Al2SiO4F2 (Pnma), at 300 K by ML-r2SCAN => median lifetime (heat carriers) 16.6 ps
PbHf2O6 (C2/m), at 300 K by ML-r2SCAN+rVV10 => median lifetime (heat carriers) 13.3 ps
FOTi (Pmmn), absolute temperature 300 K by ML-r2SCAN+U+rVV10 => median lifetime (heat carriers) 4.9 ps
CdCs$_2$STe (P3m1), absolute temperature 300 K by ML-r2SCAN+rVV10 => median lifetime (heat carriers) 7.2 ps
CuPS$_3$ (C2/m), absolute temperature 300 K by ML-r2SCAN+rVV10 => median lifetime (heat carriers) 21.0 ps
CaSeO4 (Cmce), at 300 K by ML-r2SCAN => median lifetime (heat carriers) 5.0 ps
Ca3YRhO6 (R-3c), at 300 K by ML-r2SCAN => median lifetime (heat carriers) 3.00 ps
O$_6$RhScTe (P-31c), absolute temperature 300 K by ML-r2SCAN => median lifetime (heat carriers) 16.1 ps
As$_2$Hf$_2$O$_9$ (C2/m), absolute temperature 300 K by ML-r2SCAN => median lifetime (heat carriers) 7.3 ps
La2AlCeO6 (P21/c), at 300 K by ML-r2SCAN+U => median lifetime (heat carriers) 9.6 ps
FeRhS$_4$Zn (Pc), absolute temperature 300 K by ML-r2SCAN => median lifetime (heat carriers) 40.0 ps
Bi3InO6 (R3m), at 300 K by ML-r2SCAN+rVV10 => median lifetime (heat carriers) 7.2 ps
As$_4$Th$_3$ (I-43d), absolute temperature 300 K by ML-r2SCAN+rVV10 => median lifetime (heat carriers) 13.8 ps
ordered Bi$_2$Te$_{1.5}$S$_{1.5}$ (Cm), absolute temperature 300 K by ML-r2SCAN+rVV10 => median lifetime (heat carriers) 24.6 ps
CaCu$_3$Ga$_2$O$_{12}$Ta$_2$ (Pn-3), absolute temperature 300 K by ML-r2SCAN => median lifetime (heat carriers) 16.3 ps
CoCuO$_2$Rb (P-42$_1$m), absolute temperature 300 K by ML-r2SCAN+U => median lifetime (heat carriers) 4.4 ps
NbO$_8$W$_2$Y (P2/c), absolute temperature 300 K by ML-r2SCAN => median lifetime (heat carriers) 10.2 ps
Cu$_2$Mn$_2$Na$_{10}$O$_{13}$Si$_2$ (Aea2), absolute temperature 300 K by ML-r2SCAN+U => median lifetime (heat carriers) 4.6 ps
PbSbS2Br (Pnma), at 300 K by ML-r2SCAN => median lifetime (heat carriers) 5.8 ps
F$_2$GeO$_3$Sr$_2$ (P4/nmm), absolute temperature 300 K by ML-r2SCAN => median lifetime (heat carriers) 3.62 ps
Na2HgZnAs2 (P21/m), at 300 K by ML-r2SCAN+rVV10 => median lifetime (heat carriers) 7.6 ps
B$_2$Ba$_2$ClGdO$_6$ (P2$_1$/m), absolute temperature 300 K by ML-r2SCAN => median lifetime (heat carriers) 5.5 ps
F$_2$MoO$_2$ (R3c), absolute temperature 300 K by ML-r2SCAN => median lifetime (heat carriers) 2.51 ps
CaO$_6$Sr$_5$ (C2/m), absolute temperature 300 K by ML-r2SCAN => median lifetime (heat carriers) 18.2 ps
Ca$_4$SiTe$_2$ (Pnma), absolute temperature 300 K by ML-r2SCAN => median lifetime (heat carriers) 9.6 ps
GaN$_5$ (Pmc2$_1$), absolute temperature 300 K by ML-r2SCAN => median lifetime (heat carriers) 2.21 ps
Pd$_2$PtSb$_2$Zr (I-42d), absolute temperature 300 K by ML-r2SCAN => median lifetime (heat carriers) 27.2 ps
Cs5AlGaSi3As5 (P21), at 300 K by ML-r2SCAN+rVV10 => median lifetime (heat carriers) 8.4 ps
Ca$_3$P$_3$Sc (P2$_1$3), absolute temperature 300 K by ML-r2SCAN => median lifetime (heat carriers) 5.3 ps
LaS2 (P21/c), at 300 K by ML-r2SCAN => median lifetime (heat carriers) 8.5 ps
Co$_2$NiO$_6$Sr (Cm), absolute temperature 300 K by ML-r2SCAN+U => median lifetime (heat carriers) 9.5 ps
CoFe$_6$MnO$_8$ (P4/mmm), absolute temperature 300 K by ML-r2SCAN+U => median lifetime (heat carriers) 21.3 ps